YRhPtIn2 (space group P4/nmm)
functional: ML-r²SCAN
λ_dip (reflectance): 523 nm

Ag5IrZn6 (space group Cmmm)
functional: ML-r²SCAN
λ_dip (reflectance): 429 nm